According to ML-r2SCAN, Y3MgRhPt2Zn2 in No. 38 has a v_F,rms of 3.96 ×10⁵ m/s.

According to ML-r2SCAN+rVV10, La4UCo3Si4Te14 in No. 166 has a Fermi-level DOS including spin-orbit effects of 0.227 per eV per atom.

According to ML-r2SCAN, Tb2Tl4CuSbSe11 in P21 has a polaronic electron mass of 0.67 m₀.

According to ML-r2SCAN+rVV10, the (11-1) surface of VSe4 in C2/c has an estimated energy gap at the surface of 0.82 eV.

At the ML-r2SCAN + spin-orbit coupling level, C13H6S12 in No. 2 shows a r2SCAN band gap with spin-orbit coupling of 1.22 eV.

At the ML-r2SCAN level, K7Ta(SeO4)6 in No. 148 shows an electronic band gap at the r2SCAN level without SOC of 4.13 eV.

According to ML-r2SCAN, BaSr2Ag in No. 44 has a transverse contraction ratio of 0.271.

According to ML-r2SCAN, CaNiO4 in No. 88 (temperature: 300 K) has a lattice thermal conductivity of 5.8 W/(m K).